Machine-learning estimates, not calculations

Crystal & Space group & Case & Theory & Remark & Result \\
\hline
InP & F-43m & Ti migration by the interstitial mechanism, zinc-blende, charge +1 & ML-estimated r2SCAN meta-GGA & - & migration barrier 1.33 eV \\
Y$_2$O$_3$ & Ia$\bar{3}$ & diffusion of interstitial phosphorus, bixbyite, 1- charge state & surrogate r2SCAN meta-GGA & - & migration barrier 1.46 eV \\
YF$_3$ & Pnma & diffusion of interstitial tellurium, orthorhombic, 2+ charge state & ML-HSE06 hybrid DFT & - & migration barrier 1.32 eV \\
TiO2 & I41/amd & Ta migration by the vacancy mechanism, anatase, on Ti's site, paired with a vacancy of Ti, charge -3 & surrogate r2SCAN meta-GGA & - & migration barrier 2.77 eV \\
AlN & - & titanium–potassium defect pair (Ti$_{\mathrm{Al}}$–K$_{\mathrm{Al}}$) & ML-predicted HSE06 hybrid DFT & shallow levels aren't counted & transition level above valence band (+2/+1) 0.18 eV \\
Cu$_2$O & Pn$\bar{3}$m & scandium–nitrogen defect pair (Sc$_{\mathrm{Cu}}$–N$_{\mathrm{O}}$) & ML-HSE06 hybrid DFT & shallow levels aren't counted & transition level above valence band (+1/0) 1.74 eV \\
β-Si$_3$N$_4$ & P6$_3$/m & oxygen–manganese defect pair (O$_{\mathrm{i}}$–Mn$_{\mathrm{i}}$) & ML-predicted HSE06 hybrid DFT & - & binding energy (positive if they attract) (Mn_i(+1) + O_i(-1) → Mn_i–O_i(0)) 2.78 eV \\
ordered Hf$_{0.5}$Zr$_{0.5}$O$_2$ & Pc & hydrogen–boron defect pair (H$_{\mathrm{i}}$–B$_{\mathrm{Hf}}$), chemically ordered alloy & ML-HSE06 hybrid DFT & shallow levels aren't counted & transition level above valence band (+1/0) 0.77 eV \\
Si & - & nickel–copper defect pair (Ni$_{\mathrm{i}}$–Cu$_{\mathrm{i}}$) & ML-predicted HSE06 hybrid DFT & - & binding energy (positive if they attract) (Fermi level at mid-gap) 0.12 eV \\
m-ZrO$_2$ & - & chromium–barium defect pair (Cr$_{\mathrm{i}}$–Ba$_{\mathrm{Zr}}$) & ML-predicted HSE06 hybrid DFT & shallow levels aren't counted & transition level above valence band (-1/-2) 4.35 eV \\
Al2O3 & R-3c & As migration by the vacancy mechanism, corundum, on O's site, paired with a vacancy of O, charge +1 & surrogate HSE06 hybrid DFT & - & migration barrier 2.96 eV \\
4H-SiC & P63mc & Be on Si's site next to Sb on C's site & ML-predicted HSE06 hybrid DFT & shallow levels aren't counted & transition level above valence band (+2/+1) 0.23 eV \\
beta-Ga$_2$O$_3$ & C2/m & fluorine–molybdenum defect pair (F$_{\mathrm{i}}$–Mo$_{\mathrm{Ga}}$) & ML-estimated HSE06 hybrid DFT & shallow levels aren't counted & transition level above valence band (+1/0) 2.43 eV \\
Mo & - & vacancy-mediated sulfur diffusion on the molybdenum sublattice & surrogate r2SCAN meta-GGA & - & migration barrier 1.45 eV \\
CaF$_2$ & Fm$\bar{3}$m & diffusion of interstitial gold, fluorite-type, 1- charge state & ML-HSE06 hybrid DFT & - & migration barrier 1.04 eV \\
LaAlO$_3$ & R$\bar{3}$c & diffusion of interstitial manganese, rhombohedral, 2+ charge state & surrogate HSE06 hybrid DFT & - & migration barrier 1.41 eV \\
AlAs & - & diffusion of interstitial vanadium, 3+ charge state & ML-r2SCAN meta-GGA & - & migration barrier 1.53 eV \\
c-In$_2$O$_3$ & - & silicon–scandium defect pair (Si$_{\mathrm{In}}$–Sc$_{\mathrm{In}}$) & ML-HSE06 hybrid DFT & - & binding energy (positive if they attract) (Sc_In(0) + Si_In(+1) → Sc_In–Si_In(+1)) 0.16 eV \\
sinoite (Si$_2$N$_2$O) & - & sodium–vacancy defect pair (Na$_{\mathrm{i}}$–V$_{\mathrm{Si}}$) & ML-estimated HSE06 hybrid DFT & - & binding energy (positive if they attract) (between neutral defects) 5.57 eV \\
monoclinic HfO$_2$ & - & sodium–hafnium defect pair (Na$_{\mathrm{i}}$–Hf$_{\mathrm{O}}$) & ML-estimated HSE06 hybrid DFT & - & binding energy (positive if they attract) (Hf_O(+6) + Na_i(+1) → Hf_O–Na_i(+7)) -0.94 eV \\
GaSb & - & diffusion of interstitial platinum, neutral charge state & ML-predicted HSE06 hybrid DFT & - & migration barrier 0.48 eV \\
HfSiO$_4$ & I4$_1$/amd & diffusion of interstitial cobalt, zircon-type, 3+ charge state & estimated HSE06 hybrid DFT & - & migration barrier 0.84 eV \\
2H-WS$_2$ & - & nickel–fluorine defect pair (Ni$_{\mathrm{i}}$–F$_{\mathrm{S}}$) & ML-predicted HSE06 hybrid DFT & - & binding energy (positive if they attract) (Fermi level at the valence band's top) -0.38 eV \\
GaN & - & tantalum–silicon defect pair (Ta$_{\mathrm{Ga}}$–Si$_{\mathrm{Ga}}$) & estimated HSE06 hybrid DFT & - & binding energy (positive if they attract) (Si_Ga(+1) + Ta_Ga(+2) → Si_Ga–Ta_Ga(+3)) -0.84 eV \\